Surrogate-model predictions

At the estimated r²SCAN+rVV10 level, sodium (110) on top of dititanium nitride (111) (remark: this method has passed no lab check, and failed one on pairs that react) shows an interface separation energy of 0.98 J/m^2. According to estimated r²SCAN+rVV10, tetragonal titanium trialuminide (001) on a tetragonal BaNb₄O₆ (100) substrate has a work of separation per unit area of 2.9 J/m^2. At the estimated r²SCAN+rVV10 level, Pnma YScO3(001) on Pnma CaH2(011) shows a work of separation per unit area of 1.58 J/m^2. According to estimated r²SCAN+rVV10, hexagonal Sc₅Si₃ (101̄0) on a tetragonal AlInP₂ (100) [zincblende (110)] substrate (remark: this method failed a lab check: work of separation) has a work of separation per unit area of 2.19 J/m^2. According to estimated r²SCAN+rVV10, P6/mmm TiB2(0001) on Im-3m Cr(100) has a work of separation per unit area of 5.69 J/m^2. According to estimated r²SCAN+rVV10, cubic lead titanate (100) on a trigonal CaMg₂Bi₂ (0001) substrate has a work of separation per unit area of 1.34 J/m^2. According to estimated r²SCAN+rVV10, Fd-3m ZnGa2O4(110) on F-43m AlSb(110) has a work of separation per unit area of 1.56 J/m^2. According to estimated r²SCAN+rVV10, cubic Co₂MnSi (111) on a trigonal CaZn₂P₂ (0001) substrate (remark: this method failed a lab check: work of separation) has a work of separation per unit area of 3.05 J/m^2.